These calculated values have been blurred a little, so none is exact.

Our approximate r2SCAN estimate of the highest transition state energy for dopant hopping for the Ge–vacancy pair moving on the Ga sublattice in gallium(III) nitride (q = -2) is 3.0 eV.
Applied to the N–vacancy pair moving on the Si sublattice in 4H-silicon carbide (q = -2, unpaired electrons: 1), approximate r2SCAN gives the highest transition state energy for dopant hopping as about 4.6 eV.
Within the approximate r2SCAN approximation, the highest transition state energy for dopant hopping for the vanadium–vacancy pair moving on the Co sublattice in hcp cobalt takes the value 0.59 eV.
Here the highest transition state energy for dopant hopping for the Hf–vacancy pair moving on the In sublattice in indium(III) phosphide (q = -2) is given by approximate r2SCAN as about 1.0 eV.
Property: highest transition state energy for dopant hopping; system: In migration by the vacancy mechanism in GeO2 (P42/mnm, rutile, on Ge's site, paired with a vacancy of Ge, charge -5) (remark: The guest and the vacancy have formal charges of one sign, so they may repel, and be kept together only by the definition); approximate HSE06 value: 2.3 eV.
The approximate HSE06 number for the highest transition state energy for dopant hopping of Ge migration by the vacancy mechanism in AlN (P63mc, wurtzite, on Al's site, paired with a vacancy of Al, charge -2) is about 2.97 eV.
